Surrogate-model predictions

Ce(001)/LiCl(001) interface by ML-predicted r2SCAN+rVV10 (remark: this method failed a lab check: a work of adhesion's change between two substrates) → work of separation W_sep 0.38 J m-2
hexagonal MoC(11-20)/tetragonal Mo5Si3(110) interface by ML-predicted r2SCAN+rVV10 → work of separation W_sep 4.35 J m-2
cubic YZn(100)/cubic LaN(100) interface by ML-predicted r2SCAN+rVV10 (remark: this method failed a lab check: work of separation) → work of separation W_sep 1.62 J m-2
cubic ScAl3(110)/tetragonal TiAlN2(001) [rock salt (100)] interface by ML-predicted r2SCAN+rVV10 → work of separation W_sep 2.19 J m-2